Calculated results with some random noise added

alpha-Al2O3 in R-3c, Ca on Al's site next to F on O's site
functional: approximate HSE06
(+/2+) defect level above the top of the valence band: 0.57 eV

GaAs, S–N complex ($\mathrm{S_{As}}$–$\mathrm{N_{As}}$)
functional: approximate HSE06
remark: the host may rearrange around N_As–S_As(-1)
(-/+) defect level above the top of the valence band: 1.25 eV